Machine-learning estimates, not calculations

Compound; Symmetry; System; Functional; Remark; Result
4H-SiC; -; F_Si-Si_C pair; ML-HSE06; -; neutral binding energy 2.73 eV
germanium; -; complex of Te at a site normally held by Ge and Si substituting for Ge at nearest-neighbour separation; ML-HSE06; -; complex binding energy with E_F at the valence band's top -0.08 eV
ZrO2; P21/c; mobile interstitial As, q = +3, monoclinic; estimated r2SCAN; -; energy barrier for diffusion (excluding formation) 3.06 eV
silicon; -; substitutional Mn on the Si sublattice next to Te on the Si site; ML-HSE06; -; binding energy for E_F pinned at the valence band's top 0.41 eV
HfO2; Pca21; Al-on-Hf substitution as a nearest neighbour of the Re_Hf substitutional defect; ML-predicted HSE06; -; binding energy (positive if they attract) (Al_Hf(0) + Re_Hf(+3) → Al_Hf–Re_Hf(+3)) 0.36 eV
ZB GaAs; -; complex of Zn on the Ga sublattice and substitutional Ta on the Ga site at nearest-neighbour separation; ML-HSE06; -; charge-conserving binding energy for Ta_Ga(0) + Zn_Ga(-1) → Ta_Ga–Zn_Ga(-1) 0.07 eV
alpha-Al2O3; -; Li on Al's site next to Ti on Al's site; surrogate HSE06; shallow levels aren't counted; -1/-2 level, VBM-referenced 5.17 eV
wurtzite AlN; -; Y occupying one Al site paired with one Sc atom in place of a host Al atom at nearest-neighbour distance; surrogate HSE06; shallow levels aren't counted; transition level above valence band (+1/0) 0.17 eV
sinoite (Si2N2O); -; phosphorus atom occupying a silicon site paired with titanium replacing a silicon atom; ML-HSE06; -; binding energy for P_Si(+1) + Ti_Si(0) → P_Si–Ti_Si(+1) 0.32 eV
BeO; P63mc; Zr_i, q = +2, wurtzite; estimated r2SCAN; -; kinetic barrier to long-range diffusion 1.99 eV
cassiterite (stannic oxide); -; complex formed by a Cr interstitial defect and a vanadium interstitial defect; surrogate HSE06; shallow levels aren't counted; (6+/5+) transition level above the valence band 0.83 eV
wurtzite GaN; -; nearest-neighbor pair of a lithium atom at an interstitial site and a sulfur atom occupying a nitrogen site; ML-HSE06; -; binding energy (positive if they attract) (S_N(+1) + Li_i(+1) → S_N–Li_i(+2)) -0.42 eV
C; Fd-3m; As on C's site next to interstitial Cr; surrogate HSE06; -; binding energy with pair and constituents neutral 3.1 eV
h-BN; -; nearest-neighbour pair of the Ge-on-B substitution and a vacancy left by a missing N atom; estimated HSE06; shallow levels aren't counted; ε(-1/-2) above the valence band maximum 5.31 eV
InGaZnO4; P2/m; one Sn atom in place of a host Zn atom directly beside Be substituting for In, an ordered alloy; ML-estimated HSE06; -; binding energy (attraction positive) for Be_In(0) + Sn_Zn(+2) → Be_In–Sn_Zn(+2) 0.23 eV
TiO2; P42/mnm; As migration by the vacancy mechanism, rutile, on Ti's site, paired with a vacancy of Ti, charge -3; ML-r2SCAN; -; migration enthalpy 1.84 eV
β-Si3N4; -; extra Mn atom between lattice sites paired with C at a site normally held by N at nearest-neighbour distance; ML-estimated HSE06; -; binding energy (positive if they attract) (C_N(-1) + Mn_i(0) → C_N–Mn_i(-1)) 0.38 eV
bixbyite Sc2O3; -; Ag substituting for Sc adjacent to one Hf atom in place of a host Sc atom; ML-predicted HSE06; -; binding energy (attraction positive) for Ag_Sc(-2) + Hf_Sc(-1) → Ag_Sc–Hf_Sc(-3) -0.08 eV
bulk 2H-WS2; -; Mo on interstitial sites with charge 0; ML-estimated r2SCAN; -; hopping barrier for long-range diffusion 1.38 eV
GeO2; -; diffusing C interstitials [-2], rutile; ML-predicted HSE06; -; kinetic barrier to long-range diffusion 1.8 eV
α-quartz SiO2; -; substitutional N on the O sublattice beside substitutional Ca on the Si sublattice; ML-predicted HSE06; shallow levels aren't counted; ε(-2/-3) above the valence band maximum 5.73 eV
zircon, ZrSiO4; -; Br(i), q = +1; ML-r2SCAN; -; kinetic barrier to long-range diffusion 0.31 eV
AlAs; F-43m; Ge migration by the interstitial mechanism, zinc-blende, charge +4; estimated r2SCAN; -; migration barrier 2.01 eV